# Predictions of a model fitted to DFT for possibly hypothetical materials (not first-principles results)

* amorphous As35Sb11S54: ML-r2SCAN+D3 (remark: a learned potential made the glass) formation energy -0.09 eV/atom
* amorphous Mg50Si41Ti9 oxide: ML-r²SCAN (remark: a learned potential made the glass) formation energy -2.96 eV/atom
* (SiO2)0.53(TiO2)0.25(SrO)0.22 glass: ML-r²SCAN (remark: a learned potential made the glass) formation energy -3.09 eV/atom
* amorphous Sr72As28 oxide: ML-r²SCAN (remark: a learned potential made the glass) formation energy -2.76 eV/atom
* melt-quenched amorphous Si0.47Sr0.3Mg0.23O1.47: ML-r²SCAN (remark: a learned potential made the glass) formation energy -3.08 eV/atom
* melt-quenched amorphous Al0.46Mg0.37Si0.17O1.4: ML-r²SCAN (remark: a learned potential made the glass) formation energy -3.00 eV/atom
* amorphous As18Te6Si19Se57: ML-r2SCAN+D3 (remark: a learned potential made the glass) formation energy -0.21 eV/atom
* amorphous As13S33Ga10Te29Se15: ML-r2SCAN+D3 (remark: a learned potential made the glass) formation energy -0.13 eV/atom
* amorphous Si8Sb6Te80Se6: ML-r2SCAN+D3 (remark: a learned potential made the glass) formation energy 0.06 eV/atom
* melt-quenched amorphous GaLaOxNy (Ga:La = 86:14, O:N = 71:29): ML-r²SCAN (remark: a learned potential made the glass) formation energy -1.96 eV/atom
* melt-quenched amorphous ZnSiTiOxNy (Zn:Si:Ti = 49:44:7, O:N = 91:9): ML-r²SCAN (remark: a learned potential made the glass) formation energy -2.39 eV/atom
* melt-quenched amorphous Si0.31Sb0.17Se0.45S0.07: ML-r2SCAN+D3 (remark: a learned potential made the glass) formation energy -0.27 eV/atom
* melt-quenched amorphous Al0.15Ge0.33Se0.52: ML-r2SCAN+D3 (remark: a learned potential made the glass) formation energy -0.37 eV/atom
* amorphous Si92Mg8 oxynitride with 39% N: ML-r²SCAN (remark: a learned potential made the glass) formation energy -2.08 eV/atom
* melt-quenched amorphous Sb0.28Se0.19S0.53: ML-r2SCAN+D3 (remark: a learned potential made the glass) formation energy -0.08 eV/atom
* melt-quenched amorphous Ge0.22Si0.23As0.16Te0.28Se0.11: ML-r2SCAN+D3 (remark: a learned potential made the glass) formation energy 0.02 eV/atom
* melt-quenched amorphous SiLaAlOxNy (Si:La:Al = 73:20:7, O:N = 81:19): ML-r²SCAN (remark: a learned potential made the glass) formation energy -2.70 eV/atom
* melt-quenched amorphous Ga0.18Si0.04Se0.78: ML-r2SCAN+D3 (remark: a learned potential made the glass) formation energy -0.24 eV/atom
* melt-quenched amorphous Si0.33As0.29Te0.38: ML-r2SCAN+D3 (remark: a learned potential made the glass) formation energy 0.04 eV/atom
* melt-quenched amorphous GaTiAlLaOxNy (Ga:Ti:Al:La = 67:18:8:7, O:N = 69:31): ML-r²SCAN (remark: a learned potential made the glass) formation energy -2.04 eV/atom
* melt-quenched amorphous Ga0.02Si0.38Se0.29S0.31: ML-r2SCAN+D3 (remark: a learned potential made the glass) formation energy -0.42 eV/atom
* melt-quenched amorphous La0.57Si0.43O1.715: ML-r²SCAN (remark: a learned potential made the glass) formation energy -3.43 eV/atom
* melt-quenched amorphous Ta0.51Si0.49O2.255: ML-r²SCAN (remark: a learned potential made the glass) formation energy -2.93 eV/atom
* melt-quenched amorphous Ga0.18Se0.82: ML-r2SCAN+D3 (remark: a learned potential made the glass) formation energy -0.18 eV/atom
* amorphous Ge37Sb14Te49: ML-r2SCAN+D3 (remark: a learned potential made the glass) formation energy 0.06 eV/atom
* melt-quenched amorphous Ga0.2Si0.13As0.22Te0.45: ML-r2SCAN+D3 (remark: a learned potential made the glass) formation energy -0.10 eV/atom
* melt-quenched amorphous Si0.08As0.15Se0.77: ML-r2SCAN+D3 (remark: a learned potential made the glass) formation energy -0.07 eV/atom
* amorphous Ti64Mg24Si12 oxide: ML-r²SCAN (remark: a learned potential made the glass) formation energy -2.91 eV/atom
* melt-quenched amorphous Ge0.08Si0.26Sb0.28Se0.38: ML-r2SCAN+D3 (remark: a learned potential made the glass) formation energy -0.10 eV/atom
* amorphous Y55Si38Mg7 oxide: ML-r²SCAN (remark: a learned potential made the glass) formation energy -3.43 eV/atom
* melt-quenched amorphous Si0.69Sc0.31O1.845: ML-r²SCAN (remark: a learned potential made the glass) formation energy -3.12 eV/atom
* amorphous As25Si9S66: ML-r2SCAN+D3 (remark: a learned potential made the glass) formation energy -0.21 eV/atom